Estimates from a network trained on simulations for known or invented materials (not first-principles results)

MgGa$_{2}$O$_{4}$(001)/Rh(111) interface by ML-r2SCAN+rVV10 with HSE06 band edges → electron barrier 1.90 eV
glassy Si$_{0.43}$Y$_{0.36}$Al$_{0.21}$O$_{x}$ by ML-r²SCAN (remark: a learned potential made the glass) → predicted gap with tail states 4.62 eV
ScNiSb(110) [F$\bar{4}$3m]/Er(0001) [P6$_{3}$/mmc] junction by ML-r2SCAN+rVV10 (remark: this method failed a lab check) → work of separation 2.69 J/m²
single-layer h-BN/TiS$_{2}$ interface by ML-r2SCAN+rVV10 with HSE06 band edges (remark: this method failed a lab check) → electron barrier 3.99 eV
W3Mo2O15 (P21/m) by ML-r2SCAN+U → predicted band gap 1.92 eV
orthorhombic SmAlSF$_{4}$ (Amm2) by ML-r2SCAN+rVV10 (remark: 4f levels left out) → predicted band gap 2.90 eV
SrBi2O6 (P-31m), O migration by the interstitial mechanism, path: the easiest by ML-r2SCAN on a learned potential's paths → migration barrier 1.49 eV
rhombohedral AcAg$_{3}$S$_{3}$ (R$\bar{3}$) by ML-r²SCAN → static permittivity 14.8
cubic ScRe$_{2}$Mn (Fm$\bar{3}$m), (211) facet by ML-r²SCAN → work function 3.68 eV
tetragonal Rb$_{3}$PdH$_{5}$ (P4/mbm), (201) facet by ML-r²SCAN → surface energy 0.27 J/m²
K3LiPu2S6 (C2/m) by ML-HSE06 → predicted band gap 1.75 eV
interface of In$_{0.625}$Al$_{0.375}$As$_{0.9375}$Sb$_{0.0625}$ with InP on InP(110) by ML-HSE06+SOC (remark: this method failed a lab check) → hole barrier from the first layer into the second 0.43 eV